These calculated values have been blurred a little, so none is exact

- HfO2 (No. 29), oxygen vacancy (V_{O}): approximate HSE06 hybrid DFT charge-state transition level (-2/-1) referenced to the VBM 5.17 eV
- α-quartz SiO2, magnesium–fluorine defect pair (Mg_{Si}–F_{i}): approximate HSE06 hybrid DFT (remark: Mg_Si–F_i(+1) can rearrange into a lower defect; the host may rearrange around Mg_Si–F_i(+1); Mg_Si–F_i(0) can rearrange into a lower defect; Mg_Si–F_i can rearrange into a lower defect) charge-state transition level (0/+1) referenced to the VBM 1.97 eV
- HfZrO4 (Pc), Al on Zr's site next to F on O's site, an ordered alloy: approximate HSE06 hybrid DFT charge-state transition level (-2/-1) referenced to the VBM 5.22 eV
- wurtzite GaN (P63mc), Ca on Ga's site next to a vacancy of Ga: approximate HSE06 hybrid DFT (remark: Ca_Ga–v_Ga(+2) can rearrange into a lower defect; the host may rearrange around Ca_Ga–v_Ga(+2); Ca_Ga–v_Ga(+1) can rearrange into a lower defect; the host may rearrange around Ca_Ga–v_Ga(+1); Ca_Ga–v_Ga can rearrange into a lower defect) charge-state transition level (+1/+2) referenced to the VBM 0.15 eV